Machine-learning estimates, not calculations

## 4H-carborundum, interstitial vanadium diffusion, charge state +3
surrogate r2SCAN results
migration barrier: 2.47 eV

## diamond, Mn_C-Sn_C complex
ML-estimated HSE06 results
energy lowering upon pairing, Mn_C(+1) + Sn_C(0) → Mn_C–Sn_C(+1): 0.16 eV

## crystalline InGaZnO4, with Ga and Zn ordered in rows, substitutional Ti on the Zn site as a nearest neighbour of the Zn_Ga substitutional defect
ML-HSE06 results
binding energy (positive if they attract) (Fermi level at the valence band's top): 0.11 eV

## rutile GeO2 (space group P42/mnm), interstitial Li next to interstitial vanadium (V, which isn't a vacancy)
estimated hybrid DFT (HSE06) results
complex binding energy (isolated defects minus complex) for Liᵢ (q = +1) + vanadiumᵢ (q = 0) -> (Liᵢ–vanadiumᵢ) (q = +1): 0.48 eV

## BeO (space group P63mc), gallium migration by the interstitial mechanism, wurtzite, charge +1
surrogate HSE06 results
energy barrier for diffusion (excluding formation): 0.86 eV

## cubic GaAs, N_As substitutional defect next to W on the Ga sublattice
ML-predicted HSE06 results
binding energy for E_F pinned at the valence band's top: -0.11 eV

## TaC (space group Fm-3m), Sc on C moving with a neighbouring V_C, rock-salt
estimated r2SCAN results
rate-limiting migration barrier: 4.01 eV

## CaF2 (space group Fm-3m), complex of C in place of one F atom and an extra, interstitial H atom
ML-estimated HSE06 results
remark: shallow levels aren't counted
thermodynamic +4/+2 level above the valence band: 3.7 eV